ML-r2SCAN meta-GGA gives VPd2Pt (P4/mmm) a Young's modulus of 229 GPa.
ML-r2SCAN meta-GGA predicts that Co<sub>3</sub>SbPd<sub>4</sub> (P4mm) has a density of states at the Fermi level of 0.6 per eV per atom.
ML-r2SCAN meta-GGA gives the Sc-Ba-Pd compound ScBaPd<sub>6</sub> (P4/mmm) a C13 of 90 GPa.
ML-r2SCAN meta-GGA predicts that Lu<sub>4</sub>Sn<sub>3</sub>O<sub>12</sub> (lutetium tin oxide) (P1) has a binding energy of the electron polaron of 113 meV.